# A fitted model's guesses for known or invented materials (not simulated directly)

With ML-r2SCAN, we obtain for YUIn3SbSe7 in P-1, no. 2 (remark: without LO-TO splitting) a highest phonon wavenumber at q = 0 (without LO–TO splitting) of 195 1/cm.
With ML-r2SCAN, we obtain for La2CuO2Se2 in P-4m2, no. 115 (remark: without LO-TO splitting) a highest phonon wavenumber at q = 0 (without LO–TO splitting) of 447 1/cm.